Surrogate-model predictions

zinc-blende InP, Cd on In's site next to Mo on In's site by surrogate HSE06 → charge-conserving binding energy for Cd_In(-1) + Mo_In(+3) → Cd_In–Mo_In(+2) 0.79 eV
GaN (space group P63mc), Mn(i), q = 0, wurtzite by surrogate r2SCAN → diffusion barrier 0.96 eV
wurtzite ZnO, F interstitial paired with interstitial Li by ML-HSE06 → charge-conserving binding energy for F_i(0) + Li_i(+1) → F_i–Li_i(+1) 0.39 eV
4H-SiC (space group P63mc), P substituting for C in the first coordination shell of a single Ga atom replacing C by estimated HSE06 → neutral complex dissociation energy 2.32 eV
fluorite CaF2, -1 state of Au(i) by ML-predicted HSE06 → activation energy for migration 1.06 eV
beta-Si3N4 (space group P63/m), first-neighbour pair formed by one Ba atom in place of a host Si atom and Be at a site normally held by Si by estimated HSE06 (remark: shallow levels aren't counted) → transition level above valence band (0/-1) 1.41 eV
cubic ZnSe, first-neighbour pair formed by Li at a site normally held by Zn and one F atom in an interstitial position by ML-estimated HSE06 (remark: shallow levels aren't counted) → E(-1/-2) − E_VBM 0.88 eV
orthorhombic Si2N2O, nearest-neighbour configuration of one Na atom in place of a host Si atom and As substituting for N by ML-estimated HSE06 → binding energy of the pair in charge state +3 4.97 eV